a-SiO2/(Ca,Rb)O_x/a-HfO2 (Ca:Rb = 75:25 in the interlayer) was studied in ML-r2SCAN (remark: a learned potential made the glass; this method failed a lab check; the HfO2 is largely crystalline), where its gate threshold voltage shift equals -1.215 V.
Within an ML model of the study of adsorption in HSE06+D4 (starting from r²SCAN's structures), the (010) surface of CePt4P2 (Pnma) is found to have an energy of adsorption of CO from the D4-corrected HSE06 hybrid functional of -1.48 eV.
Within ML-r²SCAN+rVV10, SiTiON glass (37.1 at.% Si, 1.5 at.% Ti, 29.4 at.% O and 31.9 at.% N) (remark: a learned potential made the glass) is found to have a mass density (ρ) of 2.81 g/cm3.
Within ML-HSE06, LiGeTe2 (P-1, triclinic) is found to have an electronic part of the relative permittivity (ε_el) of 8.4.